Approximate values from a learned model.

| Crystal | Space group | System | Functional | Remark | Charge-state transition level (0/−1) referenced to the VBM [eV] |
|---|---|---|---|---|---|
| strontium azide (Sr(N3)2) | P21/m, No. 11 | point defect Si_N | ML-HSE06 hybrid DFT | further charges may be stable | 2.53 |
| CaO5Ti2 | Pbam, No. 55 | point defect Ga_Ti | ML-HSE06 hybrid DFT | further charges may be stable | 0.86 |
| As2Ca2Zn | Cmc21, No. 36 | point defect Mg_Zn | ML-DD-RSH-CAM | further charges may be stable | 1.52 |
| Cu3HfLiS4 | P-43m, No. 215 | point defect V_Cu | ML-HSE06 hybrid DFT | further charges may be stable | 0.19 |